# Neural-network predictions (not calculations)

With ML-r2SCAN meta-GGA, we obtain for Y₂₂.₃Si₁₄.₆Ti₁.₅O₅₂.₉N₈.₆ glass (remark: a learned potential made the glass) a predicted bandgap with tail states of 3.24 eV.